Machine-learning estimates, not calculations

estimated r²SCAN+rVV10 predicts that cubic Co(110) on top of orthorhombic HfSi$_2$(001) has an interfacial work of separation of 4.33 J/m^2. estimated r²SCAN+rVV10 gives tetragonal ZrH$_2$(101) on top of trigonal SiO$_2$(10$\bar{1}$0) (remark: this method failed a lab check: work of separation) an interfacial work of separation of 2.45 J/m^2.